ML estimates for known or invented materials (not calculations):

At the ML-r2SCAN+rVV10 level, LiH(100) grown on AlInAs2(100) [zincblende (110)] (remark: this method failed a lab check) shows an interfacial work of separation of 0.54 J/m^2.
According to ML-r2SCAN+rVV10, P21/c As2Se3(010) on Fm-3m CeO2(110) (remark: this method failed a lab check) has an interfacial work of separation of 0.41 J/m^2.
At the ML-r2SCAN+rVV10 level, I4/mmm ZrH2(101) on Fm-3m Pt(111) (remark: this method failed a lab check) shows an interfacial work of separation of 4.01 J/m^2.
According to ML-r2SCAN+rVV10, Pnma HfSi(001) on P63/mmc MoSe2(0001) (remark: this method failed a lab check) has an interfacial work of separation of 0.73 J/m^2.
At the ML-r2SCAN+rVV10 level, Pm-3m PrMg(100) on F-43m ZnS(110), fit 2 (remark: this method failed a lab check) shows an interfacial work of separation of 2.01 J/m^2.
According to ML-r2SCAN+rVV10, Rh2P(110) grown on cubic TaN(100) (remark: this method failed a lab check) has an interfacial work of separation of 2.84 J/m^2.
According to ML-r2SCAN+rVV10, Pa-3 SrN2O6(100) on P-31m CdAs2O6(10-10) (remark: this method failed a lab check) has an interfacial work of separation of 0.61 J/m^2.
According to ML-r2SCAN+rVV10, Ti2O3(01-12) grown on TiS3(001) (remark: this method failed a lab check) has an interfacial work of separation of 1.20 J/m^2.
At the ML-r2SCAN+rVV10 level, MgF2(100) grown on Ge(111) (remark: this method failed a lab check) shows an interfacial work of separation of 0.43 J/m^2.
At the ML-r2SCAN+rVV10 level, NiS(11-20) grown on NdGa2(0001) (remark: this method failed a lab check) shows an interfacial work of separation of 3.26 J/m^2.
According to ML-r2SCAN+rVV10, AgGaS2(101) grown on SrBi2Ta2O9(100) (remark: this method failed a lab check) has an interfacial work of separation of 0.91 J/m^2.
According to ML-r2SCAN+rVV10, PbF2(111) grown on MgPdF6(01-12) (remark: this method failed a lab check) has an interfacial work of separation of 0.51 J/m^2.
According to ML-r2SCAN+rVV10, P4/nmm CaHBr(001) on Pa-3 FeS2(100) (remark: this method failed a lab check) has an interfacial work of separation of 0.48 J/m^2.
According to ML-r2SCAN+rVV10, cubic CdSe(100) grown on BaB2Se6(001) (remark: this method failed a lab check) has an interfacial work of separation of 0.28 J/m^2.
According to ML-r2SCAN+rVV10, Cs2HgO2(101) grown on FeP2(010) (remark: this method failed a lab check) has an interfacial work of separation of 0.30 J/m^2.
At the ML-r2SCAN+rVV10 level, Mo5Si3(110) grown on CrCl3(0001) (remark: this method failed a lab check) shows an interfacial work of separation of 0.76 J/m^2.
At the ML-r2SCAN+rVV10 level, ErMg(100) grown on Ba2OTe(001) (remark: this method failed a lab check) shows an interfacial work of separation of 0.62 J/m^2.
According to ML-r2SCAN+rVV10, Y2Si2O7(110) grown on Te2SO7(010) (remark: this method failed a lab check) has an interfacial work of separation of 0.32 J/m^2.
At the ML-r2SCAN+rVV10 level, MgO(100) grown on Cu(111), coincidence cell 2 (remark: this method failed a lab check) shows an interfacial work of separation of 0.93 J/m^2.
At the ML-r2SCAN+rVV10 level, hexagonal C(0001) grown on Co2MnAl(110) (remark: this method failed a lab check) shows an interfacial work of separation of 0.59 J/m^2.
According to ML-r2SCAN+rVV10, Ta2Te3(20-1) grown on Pr(0001) (remark: this method failed a lab check) has an interfacial work of separation of 1.77 J/m^2.
According to ML-r2SCAN+rVV10, P63/mmc Ti(0001) on Cmcm NbB(001) (remark: this method failed a lab check) has an interfacial work of separation of 4.88 J/m^2.
At the ML-r2SCAN+rVV10 level, WN(10-12) grown on InGaSb2(100) [zincblende (110)] (remark: this method failed a lab check) shows an interfacial work of separation of 2.43 J/m^2.
According to ML-r2SCAN+rVV10, NaBr(100) grown on Pd(100), coincidence cell 3 (remark: this method failed a lab check) has an interfacial work of separation of 1.01 J/m^2.